Surrogate-model predictions

We ran estimated HSE06 on the vacancy–Ca complex (V_In–Ca_In) in bixbyite In2O3 and found that its binding energy (positive if they attract) (Fermi level at the host's own trapped hole's level) is 1.15 eV.
When C on O's site next to Zn on Be's site in wurtzite BeO (P63mc) is calculated with ML-predicted HSE06 (remark: shallow levels aren't counted), the transition level above valence band (-1/-2) is 4.82 eV.
We ran ML-HSE06 on the Mo–Al complex (Mo_B–Al_B) in hexagonal BN (remark: shallow levels aren't counted) and found that its transition level above valence band (-1/-2) is 5.26 eV.
We ran ML-r2SCAN on Zr migration by the interstitial mechanism in SnO2 (P42/mnm) (rutile, charge +2) and found that its migration barrier is 1.45 eV.
We ran surrogate HSE06 on the Sr–Fe complex (Sr_Hf–Fe_Zr) in ordered Hf0.5Zr0.5O2 (Pc, no. 7) (long-range-ordered alloy) (remark: shallow levels aren't counted) and found that its transition level above valence band (-4/-5) is 5.52 eV.
When N on O's site next to Te on O's site in hexagonal La2O3 (P-3m1) is calculated with ML-predicted HSE06, the binding energy (positive if they attract) (N_O(+3) + Te_O(+2) → N_O–Te_O(+5)) is 1.29 eV.
When S migration by the interstitial mechanism in CaF2 (Fm-3m) (fluorite-type, charge 0) is calculated with ML-HSE06, the migration barrier is 0.71 eV.
We ran estimated r2SCAN on interstitial Ag (Ag_i) diffusion in zircon-type HfSiO4 (1- charge state) and found that its migration barrier is 0.22 eV.
We ran surrogate HSE06 on the W–C complex (W_Ce–C_O) in ceria (CeO2) (Fm-3m, no. 225) and found that its binding energy (positive if they attract) (C_O(+2) + W_Ce(+2) → C_O–W_Ce(+4)) is 1.2 eV.
When the H–Ta complex (H_i–Ta_Al) in zinc-blende AlAs (F-43m, no. 216) is calculated with surrogate HSE06 (remark: shallow levels aren't counted), the transition level above valence band (+3/+1) is 0.07 eV.
We ran estimated HSE06 on interstitial Mn (Mn_i) diffusion in rhombohedral LiTaO3 (1+ charge state) and found that its migration barrier is 1.15 eV.
We ran estimated HSE06 on the Sc–N complex (Sc_C–N_C) in cubic diamond (C) and found that its binding energy (positive if they attract) (N_C(+1) + Sc_C(-1) → N_C–Sc_C(0)) is 3.51 eV.
When the Fe–Mn complex (Fe_i–Mn_Al) in wurtzite AlN is calculated with ML-HSE06, the binding energy (positive if they attract) (Mn_Al(-1) + Fe_i(+1) → Mn_Al–Fe_i(0)) is 1.28 eV.
When the vacancy–Te complex (V_Zr–Te_O) in monoclinic ZrO2 (P2_1/c, no. 14) is calculated with ML-estimated HSE06, the binding energy (positive if they attract) (Te_O(+2) + v_Zr(0) → Te_O–v_Zr(+2)) is 6.44 eV.
We ran surrogate HSE06 on Fe on Sr's site next to Y on Ti's site in tetragonal SrTiO3 (I4/mcm) and found that its binding energy (positive if they attract) (Fe_Sr(-1) + Y_Ti(-1) → Fe_Sr–Y_Ti(-2)) is 0.05 eV.
We ran ML-estimated HSE06 on the N–Fe complex (N_i–Fe_i) in MgO (Fm-3m, no. 225) (remark: shallow levels aren't counted) and found that its transition level above valence band (0/-1) is 5.46 eV.
When the I–Ca complex (I_O–Ca_Zn) in wurtzite ZnO is calculated with ML-estimated HSE06 (remark: shallow levels aren't counted), the transition level above valence band (+2/+1) is 0.23 eV.
We ran ML-HSE06 on the S–Ge complex (S_O–Ge_Y) in C-type Y2O3 and found that its binding energy (positive if they attract) (Ge_Y(-3) + S_O(0) → Ge_Y–S_O(-3)) is 1.26 eV.
We ran ML-HSE06 on the P–Hf complex (P_As–Hf_Ga) in ZB GaAs and found that its binding energy (positive if they attract) (between neutral defects) is 0.04 eV.
When the W–Mg complex (W_Hf–Mg_Hf) in ferroelectric orthorhombic HfO2 is calculated with ML-HSE06, the binding energy (positive if they attract) (Fermi level at mid-gap) is 0.94 eV.
We ran surrogate r2SCAN on interstitial C (C_i) diffusion in orthorhombic Si2N2O (neutral charge state) and found that its migration barrier is 1.95 eV.
We ran surrogate HSE06 on the O–Zn complex (O_i–Zn_C) in 4H-SiC (remark: shallow levels aren't counted) and found that its transition level above valence band (+1/0) is 0.74 eV.
We ran ML-r2SCAN on interstitial La (La_i) diffusion in bulk 2H-WS2 (3+ charge state) and found that its migration barrier is 1.47 eV.
We ran ML-estimated HSE06 on the Li–Fe complex (Li_Zn–Fe_In) in InGaZnO4 (P2/m, no. 10) (long-range-ordered alloy) (remark: shallow levels aren't counted) and found that its transition level above valence band (0/-1) is 0.83 eV.
We ran ML-r2SCAN on interstitial Ta (Ta_i) diffusion in tetragonal SnO (5+ charge state) and found that its migration barrier is 1.45 eV.
We ran ML-HSE06 on the Ta–Ag complex (Ta_Si–Ag_Si) in Si-I (remark: shallow levels aren't counted) and found that its transition level above valence band (+1/0) is 0.33 eV.
When the La–Ba complex (La_Ti–Ba_Ti) in anatase (TiO2) is calculated with surrogate HSE06, the binding energy (positive if they attract) (Ba_Ti(0) + La_Ti(-1) → Ba_Ti–La_Ti(-1)) is 0.34 eV.
We ran ML-predicted HSE06 on the F–N complex (F_i–N_O) in α-quartz GeO2 (remark: shallow levels aren't counted) and found that its transition level above valence band (+1/0) is 2.16 eV.
When the Se–Al complex (Se_O–Al_Ga) in monoclinic Ga2O3 is calculated with ML-predicted HSE06, the binding energy (positive if they attract) (Al_Ga(0) + Se_O(+4) + 2 h⁺ → Al_Ga–Se_O(+6)) is 0.41 eV.
When interstitial C (C_i) diffusion in cuprite Cu2O (4+ charge state) is calculated with ML-estimated HSE06, the migration barrier is 1.28 eV.
When Sc on Ga's site next to Ti on Ga's site in wurtzite GaN (P63mc) is calculated with estimated HSE06, the binding energy (positive if they attract) (Sc_Ga(0) + Ti_Ga(+1) → Sc_Ga–Ti_Ga(+1)) is 0.13 eV.
When the F–Cu complex (F_i–Cu_i) in quartz (SiO2) (P3_221, no. 154) is calculated with estimated HSE06, the binding energy (positive if they attract) (Fermi level at the valence band's top) is -0.33 eV.